Machine-learning estimates, not calculations

With ML-predicted DFT-HSE06, we obtain for a titanium–chromium defect pair (Ti_Hf–Cr_i) in monoclinic HfO2 in P21/c (remark: shallow levels aren't counted) a trap level Et − Ev (2+/+) of 2.84 eV.